Estimates for ideal, clean interfaces

[ML-r2SCAN+rVV10] orthorhombic Mo2C(101)/delafossite PtCoO2(01-12) stack: ideal work of separation = 3.1 J m-2
[ML-r2SCAN+rVV10] Pm-3m Po(100) on P63/mmc Ru(10-10): ideal work of separation = 2.6 J m-2
[ML-r2SCAN+rVV10] cubic LuRh2(111)/fcc Ag(111) stack: ideal work of separation = 2.7 J m-2
[ML-r2SCAN+rVV10] Fm-3m LaMg3(110) on P-62m NaO(10-10) (remark: this method failed a lab check: work of separation): ideal work of separation = 2.2 J m-2
[ML-r2SCAN+rVV10] hexagonal FeSn(10-10)/CsCl-type PrCd(100) stack: ideal work of separation = 2.7 J m-2
[ML-r2SCAN+rVV10] Pnma Sr3SiO(010) on Fm-3m K2SnCl6(100): ideal work of separation = 1.7 J m-2
[ML-r2SCAN+rVV10] cubic CaS(100)/orthorhombic BaZnOS(010) stack: ideal work of separation = 0.5 J m-2
[ML-r2SCAN+rVV10] Mg(0001) on WB(112) (α-MoB structure) (remark: this method has passed no lab check, and failed one on pairs that react): ideal work of separation = 2.4 J m-2
[ML-r2SCAN+rVV10] CrB-type NiB(010)/cubic MgAl2O4(100) stack (remark: this method failed a lab check: work of separation): ideal work of separation = 0.9 J m-2
[ML-r2SCAN+rVV10] rock-salt LiH(100)/orthorhombic Gd3GaO6(110) stack: ideal work of separation = 0.6 J m-2
[ML-r2SCAN+rVV10] P-6m2 WN(10-10) on R-3 CaSnO3(10-14) (remark: this method failed a lab check: work of separation): ideal work of separation = 1.2 J m-2
[ML-r2SCAN+rVV10] cubic ZrC(100)/orthorhombic KO(110) stack (remark: this method failed a lab check: work of separation): ideal work of separation = 0.8 J m-2